| Formula | Space group | System | Theory | Remark | Result |
|---|---|---|---|---|---|
| LiCl·H₂O(011) slab | Cmcm | from the bulk band edges | ML-HSE06 hybrid DFT | - | ionization potential 8.1 eV |
| cubic ZnS(110) on a Zn₂SnO₄(001) [spinel (100)] substrate | - | - | ML-r2SCAN+rVV10 | this method failed a lab check | work of separation 1.0 J/m² |
| ErGeLi₂(211) slab | Pnma | - | ML-r2SCAN meta-GGA | - | work function 3.3 eV |
| Ca₃LiScTe₈Y₃ | R3m | - | ML-r2SCAN+rVV10 | - | plasma frequency 2.6 eV |
| amorphous SiO₂/HfO₂ interface modified by an oxide layer of 50 at.% Pr and 50 at.% Zr on a cation basis | - | - | ML-r2SCAN meta-GGA | a learned potential made the glass; this method failed a lab check; the HfO2 is largely crystalline | threshold shift -0.37 V |
| PtSb(101̄1) on a CoSi(111) substrate | - | - | ML-r2SCAN+rVV10 | this method failed a lab check | work of separation 3.0 J/m² |
| ordered InAs₀.₈₇₅P₀.₁₂₅ | F4̄3m | substitutional Zn on the As site (Zn_{As}) | ML-r2SCAN+rVV10 with HSE06 band edges | further charges may be stable | transition level above valence band (+1/0) 0.4 eV |
| ordered SnTe₀.₂₅Se₁.₇₅(100) slab | P2 | - | ML-r2SCAN meta-GGA | - | surface energy 0.2 J/m2 |
| La₀.₈₄Si₀.₁₆O₁.₅₈ glass | - | - | ML-r2SCAN+rVV10 | a learned potential made the glass | Young's modulus 78 GPa |
| GeO₃Sr₂ | Pbcn | - | ML-HSE06+D3 | - | estimated band gap 3.8 eV |
| amorphous Sn59In18Y15Zr8 oxide | - | - | ML-r2SCAN+rVV10 | a learned potential made the glass | Young's modulus 123 GPa |
| PtMn | Pnma | - | ML-r2SCAN, quasi-harmonic to first order | - | mean linear thermal expansion at 300 K by r2SCAN 11 10⁻⁶/K |